Surrogate-model predictions

A pair made of an interstitial hydrogen atom and an interstitial vanadium atom in diamond cubic Si (space group No. 227) was studied in ML-HSE06 (remark: shallow levels aren't counted), where its (1+/0) charge transition level below the CBM equals 0.49 eV.
Within surrogate HSE06, a pair made of an interstitial chromium atom and an interstitial nickel atom (Cr_{i}–Ni_{i}) in diamond (C) (remark: shallow levels aren't counted) is found to have a (1+/0) charge transition level below the CBM of 2.16 eV.
Within ML-HSE06, a pair made of titanium substituting for tungsten and an interstitial nitrogen atom (Ti_{W}–N_{i}) in 2H-WS2 (space group No. 194) (remark: shallow levels aren't counted) is found to have a (0/1-) charge transition level below the CBM of 1.14 eV.
Within estimated HSE06, a pair made of a gallium-on-nitrogen antisite defect and tungsten substituting for gallium (GaN–WGa) in hexagonal GaN (remark: shallow levels aren't counted) is found to have a (2+/1+) charge transition level below the CBM of 1.87 eV.